Machine-learning estimates, not calculations

crystal & method & remark & result \\
\hline
cubic CaSe(100)/rhombohedral KSmS2(10-14) & surrogate r2SCAN+rVV10 & - & work of interfacial separation 0.9 J/m^2 \\
Ga(010) coating on CuAl2-structured Ta2Si(101) & surrogate r2SCAN+rVV10 & this method has passed no lab check, and failed one on pairs that react & work of separation (WoS) 3.1 J/m^2 \\
P-3m1 Ag2BaS2(0001) on Pna21 CdP2(100) & surrogate r2SCAN+rVV10 & - & work of interfacial separation 0.8 J/m^2 \\
I41md NbP(001) on Cmc21 K2Se3(010) & surrogate r2SCAN+rVV10 & this method failed a lab check: work of separation & work of interfacial separation 2.8 J/m^2 \\